Estimates, from a fitted model

# ML-estimated high-frequency permittivity; ML-estimated highest phonon frequency [cm⁻¹]; ML-estimated Debye temperature Θ_D [K]; ML-estimated shear modulus [GPa]
FeBr: 4.56 254 170 11.3
Fe$_7$CuO$_{12}$: 6.8 672 550 69
B$_2$Ni$_{0.96}$Cu$_{0.04}$O$_6$: 3.84 1407 430 26.7
Ba$_5$GeH$_2$Au$_4$O$_{10}$: 4.27 1423 220 22.3
LiCu$_2$SbS$_4$: 7.2 416 310 23.3
Ce$_6$MgNb$_2$Sn$_3$O$_{18}$: 5.1 728 370 54
NF$_3$: 1.84 1528 140 2.87
MgCuO2: 5.7 581 570 84
Dy$_2$CuLa$_4$O$_{10}$: 4.65 648 370 63
I$_{0.06}$Br$_{0.94}$Cl (#63): 4.50 426 120 4.30
B0.3C0.7N: 3.52 2130 630 42.8
NaGaSe$_2$: 5.4 262 210 14.1
RbGaSe2: 4.47 273 170 11.4
Cr$_2$Cd$_2$Hg$_2$Te$_4$S$_3$: 10.0 361 170 16.6
CdSiSb$_2$: 13.4 335 220 24.8
Cu$_2$Mg$_2$Fe$_{12}$O$_{22}$ (#166): 5.6 689 540 62
In2MnNiS6: 8.6 365 260 26.8
K$_{0.96}$Li$_{0.04}$F: 1.85 235 330 16.1
RhRu4P12: 16.7 513 590 119
Cr$_{0.82}$Mn$_{0.18}$O: 5.5 565 500 63
MnP$_2$SeS$_7$: 5.4 604 210 10.7
Mg$_{0.032}$Al$_{0.608}$La$_{0.13}$Ga$_{0.23}$N: 4.81 830 650 95
Pb0.91Sn0.09Se: 24.4 48.7 170 26.3
Cd5GeH18C6: 3.64 2726 240 9.4
Pb3BaTa2O9: 5.7 786 290 52
Dy2Sr3Br2O5: 3.66 579 300 37.5
AuFeO$_3$ (#62): 7.4 658 330 55
MgCo$_2$Se$_4$: 11.6 301 280 30.8
PbZr$_{0.43}$Ti$_{0.57}$O$_3$: 5.8 755 300 42.0
EuI$_4$Br$_2$: 5.2 226 99 5.3
V$_7$Mg$_2$O$_{15}$: 3.73 992 490 45.6
CsBiO$_2$: 3.76 577 150 11.6